1. nickel monotelluride (NiTe) [P4/nmm], (001) surface: ML-r2SCAN+rVV10 vacuum work function 4.58 eV